Estimates, from a fitted model

ML-estimated Debye temperature θ_D [kelvins]
I3O9Yb: 255
LaFe0.008Cu0.392Te2 (Pbcm, #57): 209
Bi2Zn3: 158
AlSiTe3: 190
Ag3NbO6Zn2: 292
BaCo2P9 (P6/mmm, #191): 504
Mo5P0.4B2.6: 531
PbPmPt5: 230
RhRuSiV: 363
BLaPd2: 235
C2O2Y: 402
CuTe3: 188
Au2Cr4O16Sr: 250
Ta1.93Fe0.07GeN: 343
Si3Al: 522
KZn2: 187